Properties predicted by machine learning for real and hypothetical materials (not calculations):

InSb(100)/ZnCr$_2$O$_4$(111) heterostructure
functional: ML-r2SCAN+rVV10 with HSE06 band edges
barrier height for electrons going from ZnCr$_2$O$_4$ to InSb: -2.04 eV

4H SiC(11-20)/CaMg$_2$N$_2$(0001) heterostructure
functional: ML-r2SCAN+rVV10 with HSE06 band edges
barrier height for electrons going from CaMg$_2$N$_2$ to SiC: 0.23 eV

Cu$_2$WS$_4$(001)/ZnWO$_4$(010) heterostructure
functional: ML-r2SCAN+rVV10 with HSE06 band edges
barrier height for electrons going from ZnWO$_4$ to Cu$_2$WS$_4$: -0.70 eV

Ca$_4$As$_2$O(001)/MoSe$_2$(0001) heterostructure
functional: ML-r2SCAN+rVV10 with HSE06 band edges
barrier height for electrons going from MoSe$_2$ to Ca$_4$As$_2$O: 1.26 eV

Sr$_2$Ta$_2$O$_7$(010)/hexagonal CdS(10-10) heterostructure
functional: ML-r2SCAN+rVV10 with HSE06 band edges
barrier height for electrons going from CdS to Sr$_2$Ta$_2$O$_7$: 0.51 eV

Sb$_2$Te$_3$(0001)/Ag$_5$SbS$_4$(110) heterostructure, coincidence cell 2
functional: ML-r2SCAN+rVV10 with HSE06 band edges
barrier height for electrons going from Ag$_5$SbS$_4$ to Sb$_2$Te$_3$: -0.38 eV

NaN$_3$(01-12)/SnO(001) heterostructure
functional: ML-r2SCAN+rVV10 with HSE06 band edges
barrier height for electrons going from SnO to NaN$_3$: 3.23 eV

K$_2$O(110)/ZnSe(110) heterostructure
functional: ML-r2SCAN+rVV10 with HSE06 band edges
barrier height for electrons going from ZnSe to K$_2$O: 0.86 eV

Fm-3m CdF2(111) on I41/a SrMoO4(112)
functional: ML-r2SCAN+rVV10 with HSE06 band edges
barrier height for electrons going from SrMoO$_4$ to CdF$_2$: -1.25 eV

Fm-3m NaF(100) on Fdd2 PtF4(010), fit 3
functional: ML-r2SCAN+rVV10 with HSE06 band edges
barrier height for electrons going from PtF$_4$ to NaF: 5.50 eV

BaZrN$_2$(001)/LaNbO$_4$(22-1) heterostructure
functional: ML-r2SCAN+rVV10 with HSE06 band edges
barrier height for electrons going from LaNbO$_4$ to BaZrN$_2$: -0.26 eV

Al$_4$C$_3$(0001)/Mg$_3$Sb$_2$(10-11) heterostructure
functional: ML-r2SCAN+rVV10 with HSE06 band edges
barrier height for electrons going from Mg$_3$Sb$_2$ to Al$_4$C$_3$: 0.44 eV